Estimated by a model fitted to DFT

Crystal & Functional & Work of separation per unit area [J m-2] \\
\hline
Fm-3m TiN(100) on Cmcm ZrSi(111) & ML-r2SCAN+rVV10 & 1.41 \\
CaMg2As2(0001) [P-3m1]/GaSb(111)A [F-43m] interface & ML-r2SCAN+rVV10 & 0.87 \\
PdS2(001) [Pbca]/BaAu2P4(001) [Fddd] interface & ML-r2SCAN+rVV10 & 0.45 \\
CaZrO3(010) [Pnma]/CsCl(100) [Pm-3m] interface & ML-r2SCAN+rVV10 & 0.65 \\